Estimates for ideal, clean interfaces

Formula	Functional	Work of separation [J/m²]
fcc Rh (100) on tetragonal Zr3Ge (100)	ML-r2SCAN+rVV10	5.18